Neural-network predictions for possibly hypothetical materials (not simulated directly).

When the point defect Si(Sn) in TiSn3O8 in Immm, orthorhombic is calculated with ML-DD-RSH-CAM (remark: further charges may be stable), the donor level (0/+1) above Ev is 1.28 eV.
We ran ML-r2SCAN on Ta4V6Si2Sb5Mo in P4mm, tetragonal and found that its bulk modulus is 124 GPa.